Approximate values: calculated results with some random noise added.

The entry for AlGaN2(10-10) contacted by ScGe (remark: this method failed its lab check) records the approximate r2SCAN with HSE06 band edges Schottky barrier height for holes as about 1.9 eV.
The Schottky barrier height for holes for the HfTe2/1L ZrS3 junction (remark: this method failed a lab check: a barrier's change between two contacts, against spectra), according to approximate r2SCAN+rVV10 with HSE06 band edges, is about 2.3 eV.
For amorphous Sc0.8Al0.2O1.5 on top of Si (remark: a learned potential made the glass; this method failed its lab check), the approximate r2SCAN with hybrid band edges hole injection barrier is 3.26 eV.
The approximate r2SCAN with HSE06 band edges data give the Schottky barrier height for holes for Ta5Si3 on ZnS(001) (remark: this method failed its lab check) as 1.88 eV.
Within the approximate r2SCAN with HSE06 band edges approximation, the Schottky barrier height for holes for FeW on amorphous HfO2 (remark: a learned potential made the glass; doubtful) takes the value 4.0 eV.
The Schottky barrier height for holes that approximate r2SCAN with HSE06 band edges assigns to ZnO(0001) contacted by PtAl2 (remark: this method failed its lab check) is about 4.05 eV.
For reference, the approximate r2SCAN with HSE06 band edges Schottky barrier height for holes for 6H-SiC(000-1) contacted by ZrPd3 (remark: this method failed its lab check) is 1.76 eV.
This section concerns the Zn(0001)/1L ZrS2 junction (remark: this method failed a lab check: a barrier's change between two contacts, against spectra), whose Schottky barrier height for holes in approximate r2SCAN+rVV10 with HSE06 band edges is about 2.1 eV.
Here the Schottky barrier height for holes for amorphous SiO2 with an Os3Ta overlayer (remark: a learned potential made the glass; doubtful) is given by approximate r2SCAN with HSE06 band edges as about 5.1 eV.
In the approximate r2SCAN+rVV10 with HSE06 band edges description of I-43d Y2C3(100) on Pnma CaZrO3(010) (remark: this method failed a lab check: a barrier's change between two metals on one substrate), the Schottky barrier height for holes is 4.60 eV.
For the Schottky barrier height for holes for R-3m Bi(01-12) on Fd-3m Ca2Ta2O7(100) (remark: this method failed a lab check: a barrier's change between two metals on one substrate), the approximate r2SCAN+rVV10 with HSE06 band edges value is about 1.77 eV.
The predicted hole injection barrier for amorphous InYO3 on top of GaN (remark: a learned potential made the glass), using approximate r2SCAN with hybrid band edges, is 1.3 eV.
Approximate r2SCAN with HSE06 band edges | InAlP2(001) contacted by HfIr3 (remark: this method failed its lab check) | Schottky barrier height for holes | 1.5 eV
What does approximate r2SCAN+rVV10 with HSE06 band edges give for the Schottky barrier height for holes of monolayer WS2 on Al(110) (remark: this method failed a lab check: a barrier's change between two contacts, against spectra)? about 2.5 eV.
The approximate r2SCAN with HSE06 band edges value of the Schottky barrier height for holes for AlAs(001) contacted by MoNi3 (remark: this method failed its lab check) is 1.1 eV.
